About these data: all values are estimated by a machine-learned model of the named method and are neither calculated nor measured. Some random noise has been added.

The binding energy (neutral pair from neutral constituents, positive means attraction) obtained with ML-predicted DFT-HSE06 for Bi on Zn's site next to Si on O's site in wurtzite ZnO (P63mc) is about 1.89 eV.
Using ML-predicted DFT-r2SCAN, we find that the work of separation for a layer of Sn(100) on a substrate of ZnAl2O4(001) with B at 1.29 monolayer coverage sandwiched between them (remark: not checked against measurements) is 0.64 J/m^2.
The short answer is that the ML-predicted DFT-HSE06 binding energy of the added interstitial for an interstitial Nb atom bound to the dopant-decorated vacancy Sn3V in germanium (remark: all defects neutral) is about 2.0 eV.
When Co on Si's site next to interstitial Pt in zinc-blende SiGe (F-43m, an ordered alloy) is treated with ML-predicted DFT-HSE06, the binding energy Eb (neutral pair from neutral constituents, energy released on pairing) is 1.6 eV.
This section concerns the La(111)/TaB(111) interface after the addition of 0.86 ML of Mg (remark: this method has passed no lab check, and failed one on pairs that react), whose relaxed separation energy per unit area in ML-predicted r2SCAN+rVV10 is about 2.4 J/m^2.
Here the binding energy (positive if they attract) (between neutral defects) for C incorporated on the Al sublattice adjacent to a Pt interstitial (C<sub>Al</sub>–Pt<sub>i</sub>) in theta-Al<sub>2</sub>O<sub>3</sub> is given by ML-predicted DFT-HSE06 as about 3.3 eV.
Question: For the Ir(111)-on-ReB2(10-10) interface carrying 0.21 ML of Zr (remark: this method has passed no lab check, and failed one on pairs that react), what is the work of separation (relaxed, with the impurity staying on whichever surface gives the lower energy) in ML-predicted r2SCAN+rVV10? Answer: 4.3 J/m^2.
For a single vanadium interstitial at the interface that SiGe(110) forms with NbGe2 (remark: an idealized interface), the ML-predicted DFT-r2SCAN solute segregation energy (energy with the dopant at its preferred interface site less that with it in the semiconductor) is -2.17 eV.
We consider a ruthenium–molybdenum defect pair (Ru_Ti–Moᵢ) in rutile titanium dioxide (P4₂/mnm), for which the ML-predicted DFT-HSE06 binding energy (positive if bound) for neutral defects is 3.8 eV.
This section concerns the arsenic-tantalum pair (As_Se–Ta_i) in 2H-tungsten diselenide (P6_3/mmc), whose Eb (positive = bound) for neutral defects in ML-predicted DFT-HSE06 is 2.1 eV.
